ML-DFT (r2SCAN) gives the La-Ga-Cu-Ag compound La<sub>4</sub>Ga<sub>2</sub>CuAg in #225 a bulk over shear modulus of 2.92.
ML-DFT (r2SCAN) predicts that the Ba-Mg-Ag compound Ba<sub>2</sub>Mg<sub>2</sub>Ag in #15 has a bulk over shear modulus of 2.64.
ML-DFT (r2SCAN) gives Ti<sub>4</sub>Mn(SO<sub>4</sub>)<sub>2</sub>(OH)<sub>6</sub> in #2 a bulk over shear modulus of 1.68.
ML-DFT (r2SCAN) predicts that the Sr-Pd-Ga compound Sr<sub>3</sub>Pd<sub>2</sub>Ga<sub>4</sub> in #12 has a bulk over shear modulus of 2.45.
ML-r2SCAN+U predicts that Ba<sub>2</sub>TeSnO<sub>6</sub> in #139 has a bulk over shear modulus of 1.82.
ML-DFT (r2SCAN) predicts that Ag2MnGaF6 in P-1 has a bulk over shear modulus of 3.79.
ML-r2SCAN+rVV10 predicts that the barium beryllium sulfide BaBeS<sub>2</sub> in #62 has a bulk over shear modulus of 2.12.
ML-DFT (r2SCAN) gives barium hexafluorostannate in #225 a bulk over shear modulus of 3.16.